Machine-learning estimates, not calculations

At the ML-estimated r2SCAN+rVV10 level, Y4C5(010) [Pbam] on top of ZnS(10-10) [P6_3mc] (remark: this method failed a lab check: work of separation) shows an ideal work of separation of 1.76 J m⁻².
According to ML-estimated r2SCAN+rVV10, Ba2In2O5(100) [Ima2] on top of CdZnTe2(100) [P-4m2] [zincblende (110)] has an ideal work of separation of 1.23 J m⁻².
At the ML-estimated r2SCAN+rVV10 level, TaRu(101) [P4/mmm] on top of PtSi(011) [Pnma] shows an ideal work of separation of 3.45 J m⁻².
According to ML-estimated r2SCAN+rVV10, Ti6O(0001) [P-31c] on top of InAs(110) [F-43m] (remark: this method failed a lab check: work of separation) has an ideal work of separation of 2.49 J m⁻².